Task: estimate the ML-r2SCAN result for 87ZrO$_{2}$·13La$_{2}$O$_{3}$ glass (remark: a learned potential made the glass).
Answer: static dielectric constant ε$_{0}$ 24.4

Task: estimate the ML-r2SCAN result for Li$_{0.47}$Hf$_{0.36}$Si$_{0.17}$O$_{1.182}$N$_{0.075}$ glass (remark: a learned potential made the glass).
Answer: static dielectric constant ε$_{0}$ 12.3

Q: What does ML-r2SCAN give for 81TeO$_{2}$-19Al$_{2}$O$_{3}$ glass (mol%) (remark: a learned potential made the glass)?
A: The static dielectric constant ε$_{0}$ is 14.6.

Q: What does ML-r2SCAN give for amorphous Zr53P33Ti14 oxide (remark: a learned potential made the glass)?
A: The static dielectric constant ε$_{0}$ is 14.4.